Estimates, from a fitted model

Table. ML-estimated Young's modulus [gigapascals].
Hf₇Nb₃O₇N₃, 313
GaAlSe₂ (I4/mcm, no. 140), 48.0
Ta0.33Fe0.201Ti0.134Al0.335, 248
Fe₁₃Pd₁₂₆, 162
HfNbTaTiYbC5, 392
Hf₀.₁Y₀.₉, 63
Cu0.9Hg0.1Te, 51
Zr₀.₉Y₀.₁Se₁.₉₂₆, 55
Sr₈Ga₄₃.₃₉Si₂.₆₁, 77
LaGe₃, 97
CeFeMg₂, 60
Ti₂Nb₃Li₂Bi₃, 97
ScAsO₄ (scandium arsenate), 196
V₂SiO₇, 94
Cu₄NiN₃, 99
Nb₁.₈₁Rh₀.₁₉, 140
Ta₃.₉₂Ti₀.₀₈C₂.₆₈ (R-3m, no. 166), 403
LiCuPS4, 38.5
PbTi₂O₅, 125
Fe₁.₃Zr₀.₇N₀.₇₂₁C₀.₁₅₉, 259
CeNa₂Si₄, 66
Rh₀.₂Co₀.₈, 224
Bi₂W₃O₁₂, 104
Mo5SiP2, 315
AlCo3N, 255
BaGd₃Ga₅I₂O₁₈, 106
Ti0.34V0.66C, 480
Mn₀.₉₂Fe₀.₀₈, 184
GdCoSb₅, 103
Ti₀.₈₈W₀.₁₂C, 485
Y₅TaPd₂O₁₄, 192
NiTa15PSb12, 163